Q: What does ML-r2SCAN+rVV10 with HSE06 band edges give for monolayer SnS on a Pb(110) electrode (remark: this method failed a lab check)?
A: The n-type Schottky barrier height is 0.8 eV.

Task: estimate the ML-r2SCAN+rVV10 with HSE06 band edges result for monolayer Bi₂Se₃ on a ZrN(100) electrode (remark: this method failed a lab check).
Answer: n-type Schottky barrier height -0.9 eV